crystalline MgPt–HfSiO4 interface / ML-DFT (r2SCAN) (remark: a learned potential made the glass; this method failed a lab check) / effective work function: 4.27 eV
AsHLaNi (space group P4/nmm, no. 129) / ML-DFT-PBEsol / bulk modulus B: 96 GPa